Output of a DFT surrogate for materials that may not exist.

[ML-r2SCAN+rVV10] GeSe in P2/m, at 300 K: lattice thermal conductivity κL = 3.9 W/m-K
[ML-r2SCAN+U] LaCo4SbRh9O24 in P1, at 300 K: lattice thermal conductivity κL = 10.6 W/m-K
[ML-DFT-r2SCAN] Ba₆Nb₂O₁₁ in P1, triclinic, T = 300 K: lattice thermal conductivity κL = 1.11 W/m-K
[ML-DFT-r2SCAN] Mg5Nb4Zn2Cu2O19 in P-1, at 300 K: lattice thermal conductivity κL = 4.3 W/m-K